Approximate values from a learned model.

AuSr4N (Cmcm) | ML-r²SCAN | bulk modulus K: 27 GPa
In2ScN3 (Pnma) | ML-r²SCAN | shear modulus μ: 63 GPa